Estimated by a model fitted to DFT

According to ML-predicted HSE, I on O's site next to interstitial H in α-Al2O3 [R-3c] has a binding energy (positive if they attract) (I_O(+1) + H_i(+1) → I_O–H_i(+2)) of 0.22 eV. According to ML-predicted HSE, the (F_i–Nb_Hf) defect complex in m-HfO2 (remark: shallow levels aren't counted) has a transition level above valence band (-1/-2) of 4.68 eV. At the ML-predicted HSE level, the (Ta_In–Si_Ga) defect complex in CuAu-I ordered In0.5Ga0.5As [P-4m2] (modeled as an ordered alloy) shows a binding energy (positive if they attract) (Si_Ga(+1) + Ta_In(+2) → Si_Ga–Ta_In(+3)) of -0.56 eV. According to ML-estimated HSE, the (Te_O–Ta_Hf) defect complex in hafnon (HfSiO4) has a binding energy (positive if they attract) (Fermi level at the valence band's top) of -0.99 eV. At the ML-HSE level, the (Te_N–Cd_Si) defect complex in beta-Si3N4 [P63/m] shows a binding energy (positive if they attract) (Cd_Si(-1) + Te_N(+1) → Cd_Si–Te_N(0)) of 2.16 eV. At the ML-HSE level, the (Li_Zn–As_O) defect complex in B4 ZnO shows a binding energy (positive if they attract) (between neutral defects) of 1.96 eV. According to ML-estimated HSE, P on Zr's site next to Y on Zr's site in monoclinic ZrO2 [P21/c] has a binding energy (positive if they attract) (P_Zr(+1) + Y_Zr(-1) → P_Zr–Y_Zr(0)) of 0.57 eV. At the surrogate HSE level, the (V_C–Sn_Si) defect complex in 4H-SiC [P63mc] shows a binding energy (positive if they attract) (Sn_Si(0) + v_C(0) → Sn_Si–v_C(0)) of 1.66 eV. According to ML-estimated HSE, a pair made of a vanadium interstitial and As replacing F in alpha-CaF2 has a binding energy (positive if they attract) (As_F(+2) + vanadium_i(+2) → As_F–vanadium_i(+4)) of -0.72 eV. At the ML-estimated HSE level, the (Zr_Ga–Cd_Ga) defect complex in α-GaN shows a binding energy (positive if they attract) (Cd_Ga(0) + Zr_Ga(+1) → Cd_Ga–Zr_Ga(+1)) of 0.17 eV. At the ML-HSE level, the (N_i–La_Al) defect complex in wurtzite AlN shows a binding energy (positive if they attract) (between neutral defects) of 0.46 eV. At the ML-predicted HSE level, the (O_i–F_Si) defect complex in zincblende Si0.5Ge0.5 [F-43m] (modeled as an ordered alloy) (remark: shallow levels aren't counted) shows a transition level above valence band (0/-1) of 0.74 eV. According to ML-HSE, the (Ni_i–C_O) defect complex in monoclinic Ga2O3 has a binding energy (positive if they attract) (C_O(+2) + Ni_i(+2) → C_O–Ni_i(+4)) of -0.55 eV. At the surrogate HSE level, the (N_i–Ti_Cu) defect complex in cuprite Cu2O (remark: shallow levels aren't counted) shows a transition level above valence band (+1/0) of 0.29 eV. At the surrogate HSE level, the (Si_i–Ba_Si) defect complex in low quartz (SiO2) shows a binding energy (positive if they attract) (Ba_Si(0) + Si_i(+2) → Ba_Si–Si_i(+2)) of 3.51 eV. According to ML-predicted HSE, the (K_i–Sb_Ge) defect complex in diamond-cubic Ge [Fd-3m] has a binding energy (positive if they attract) (between neutral defects) of -0.07 eV. At the ML-predicted HSE level, Li migration by the vacancy mechanism in YOF [R-3m] (rhombohedral, on Y's site, paired with a vacancy of Y, charge -5) shows a migration barrier of 2.36 eV. According to ML-predicted HSE, the (Sr_Zn–Si_In) defect complex in InGaZnO4 [P2/m] (modeled as an ordered alloy) (remark: shallow levels aren't counted) has a transition level above valence band (+2/+1) of 0.13 eV. At the surrogate HSE level, the (Zr_In–Ga_P) defect complex in cubic InP [F-43m] shows a binding energy (positive if they attract) (Ga_P(0) + Zr_In(+1) → Ga_P–Zr_In(+1)) of 0.33 eV. According to surrogate HSE, the (In_Ga–Ga_Sb) defect complex in zincblende GaSb [F-43m] (remark: shallow levels aren't counted) has a transition level above valence band (0/-1) of 0.21 eV. According to ML-estimated HSE, the (Ga_Si–Ag_Si) defect complex in diamond cubic Si [Fd-3m] has a binding energy (positive if they attract) (Ag_Si(+1) + Ga_Si(-1) + h⁺ → Ag_Si–Ga_Si(+1)) of 1.28 eV. According to ML-r²SCAN, Ge migration by the interstitial mechanism in In2O3 [Ia-3] (bixbyite, charge 0) has a migration barrier of 1.04 eV. At the estimated HSE level, the (Ti_W–O_S) defect complex in 2H-WS2 shows a binding energy (positive if they attract) (O_S(0) + Ti_W(0) → O_S–Ti_W(0)) of 0.41 eV. According to estimated r²SCAN, Si diffusing interstitially in ordered Hf0.5Zr0.5O2 [Pc] (ordered ferroelectric, q=0) has a migration barrier of 1.25 eV. At the estimated HSE level, the (Sr_Be–Hf_Be) defect complex in wurtzite BeO (remark: shallow levels aren't counted) shows a transition level above valence band (0/-2) of 8.52 eV. At the estimated r²SCAN level, W diffusing interstitially in ZnTe [F-43m] (zinc-blende, q=+1) shows a migration barrier of 1.1 eV. According to ML-estimated HSE, the (V_O–Zr_Si) defect complex in Si2N2O [Cmc21] has a binding energy (positive if they attract) (Fermi level at the conduction band's bottom) of 0.74 eV. According to surrogate HSE, the (Mo_i–Mg_Mo) defect complex in molybdenite (MoS2) [P63/mmc] has a binding energy (positive if they attract) (between neutral defects) of 3.86 eV. According to surrogate HSE, the (Sr_Ga–Ga_As) defect complex in zincblende GaAs (remark: shallow levels aren't counted) has a transition level above valence band (+1/0) of 0.27 eV. According to ML-estimated HSE, Fe diffusing interstitially in GeO2 [P42/mnm] (rutile, q=0) has a migration barrier of 0.43 eV. According to ML-HSE, the (Be_Sc–As_Sc) defect complex in cubic Sc2O3 (remark: shallow levels aren't counted) has a transition level above valence band (+3/+2) of 0.5 eV. According to ML-estimated HSE, Pt diffusing interstitially in MgO [Fm-3m] (rock-salt, q=+2) has a migration barrier of 1.29 eV.